# Machine-learning estimates for real and hypothetical materials (not calculations)

ML-HSE06 predicts that a $\mathrm{Ge_{P}}$ center in In$_{4}$As$_{3}$P in #215 (remark: further charges may be stable) has a (-1/0) acceptor level above the valence band of 0.1 eV.
ML-r²SCAN with HSE06 band edges gives a $\mathrm{H_{i}}$ center in PtGeSe in #29 (remark: further charges may be stable) a (0/+1) donor level above the valence band of 0.8 eV.
ML-r²SCAN predicts that Ti$_{4}$Nb$_{4}$Mo in #139 has a plasma frequency ω$_{p}$ of 4.2 eV.
ML-r²SCAN+rVV10 predicts that cobalt aluminide (100) (Pm$\bar{3}$m)/aluminum nitride (10$\bar{1}$0) (P6$_{3}$mc) (remark: this method failed a lab check) has a work of separation W$_{sep}$ of 3.1 J m-2.
ML-r²SCAN with HSE06 band edges predicts that YPt$_{3}$ in contact with AlGaN$_{2}$ (000$\bar{1}$) (remark: this method failed a lab check) has an electron barrier height of 2.4 eV.
ML-r²SCAN+rVV10 with HSE06 band edges gives a $\mathrm{S_{F}}$ center in ZrSnF$_{6}$ in #13 (remark: further charges may be stable) a (-1/0) acceptor level above the valence band of 1.9 eV.
ML-r²SCAN gives the (011) surface of LiGa2TaN4 in Pc an E$_{vac}$ − E$_{VBM}$ of 5.3 eV.
ML-r²SCAN+rVV10 predicts that Fr$_{6}$Na$_{2}$In$_{2}$Po$_{5}$Sb$_{8}$Pt$_{4}$ in #38 (for T = 300 K) has a lattice thermal conductivity κ$_{l}$ in the absence of isotopic disorder of 0.4 W/m·K.
ML-r²SCAN gives the (112) surface of VFeIrGa in I-4m2 a work function Φ of 4.7 eV.
ML-PBEsol gives indium monoxide in #164 an estimated bandgap of 0.2 eV.
ML-r²SCAN+rVV10 gives BaRuVO$_{6}$ in #23 an electron effective mass of 5 m_e.
ML-r²SCAN gives Ba7Zr(GaO3)6 in I222 (at 300 K) a lattice thermal conductivity κ$_{l}$ in the absence of isotopic disorder of 1.3 W/m·K.
ML-r²SCAN gives Na3Tl(NO3)4 in R32 an electron effective mass of 5 m_e.
ML-r²SCAN+rVV10 predicts that barium (110) in contact with beryllium aluminate (101) (remark: this method failed a lab check) has a work of separation W$_{sep}$ of 1.4 J m-2.
ML-r²SCAN gives crystalline Y3LaN4 on amorphous HfO2 with 2 O/nm² between them (remark: a learned potential made the glass) a work of separation W$_{sep}$ without relaxation of 3.4 J m-2.
ML-r²SCAN gives CeLaSe$_{3}$ in #63 a ΔE$_{f}$ of -2.3 eV atom⁻¹.
ML-r²SCAN predicts that the (1 1 1) surface plane of MnBi$_{6}$O$_{12}$ in #1 has a surface energy of 0.4 J m-2.
ML-r²SCAN with HSE06 band edges predicts that PdGa$_{5}$ in contact with 4H-SiC (000$\bar{1}$) (remark: this method failed a lab check) has an electron barrier height of 2.5 eV.
ML-r²SCAN predicts that the (0 1 0) surface plane of DyHfAg$_{2}$BO$_{6}$ in #71 (from the bulk band edges) (remark: 4f levels left out) has an E$_{vac}$ − E$_{VBM}$ of 5.8 eV.
ML-r²SCAN predicts that the Zr–Hf exchange defect in Hf$_{6}$Zr$_{5}$Mo$_{4}$N$_{15}$ in #139 (charge: 0) has an energy required to interchange two atoms on nearby lattice sites of -0.4 eV.
ML-r²SCAN predicts that the (001) surface of Zr6V5Rh in Immm has a work function Φ of 3.7 eV.
ML-r²SCAN with HSE06 band edges gives a $\mathrm{O_{N}}$ center in MgPuN$_{2}$ in #141 (optimal growth conditions for forming the defect) (remark: further charges may be stable) a midgap formation energy of -0.2 eV.
ML-r²SCAN+rVV10 gives amorphous Ga44Zn32B18Ge6 oxide (remark: a learned potential made the glass) a density (d) of 4.7 g/cm³.
an ML model of the study of a defect (r²SCAN, against HSE06's band edges) gives a $\mathrm{S_{i}}$ center in SrZnSn(PO$_{4}$)$_{2}$ in #2 (remark: further charges may be stable) a defect formation enthalpy at mid-gap E$_{F}$ under the growth conditions most favourable to the defect of 2.9 eV.
ML-r²SCAN and HSE06 gives Er3CdAlS7 in P63 an optical dielectric constant of 6.1.
an ML model of a learned potential gives silicon yttrium lanthanum oxynitride glass (Si$_{0.81}$Y$_{0.11}$La$_{0.08}$O$_{1.316}$N$_{0.393}$) a mass per unit volume of 3.2 g/cm³.
ML-r²SCAN+rVV10 predicts that KNaCd2F6 in P-43m has a ΔE$_{f}$ of -2.7 eV atom⁻¹.
ML-PBEsol + spin-orbit coupling gives Cu$_{12}$Ge$_{3}$PtAu$_{2}$ in #123 an intrinsic resistivity at 300 K of 10 uOhm cm.
ML-HSE06 predicts that the (110) surface of HgSe in F-43m (from the bulk band edges) has an E$_{vac}$ − E$_{VBM}$ of 5.7 eV.
ML-r²SCAN+rVV10 gives titanium disilicide (001) (Fddd)/phosphorus (0001) (R$\bar{3}$m) (remark: this method failed a lab check) a work of separation W$_{sep}$ of 1.5 J m-2.
ML-r²SCAN predicts that silicon titanium oxynitride glass (Ti/(Si+Ti) = 0.46, N/(N+O) = 0.3) (remark: a learned potential made the glass) has an energy of formation of -2.3 eV atom⁻¹.
ML-HSE06 predicts that the (01$\bar{1}$5) surface plane of Y$_{2}$Te$_{2}$Se in #166 (from the bulk band edges) has an E$_{vac}$ − E$_{VBM}$ of 5.3 eV.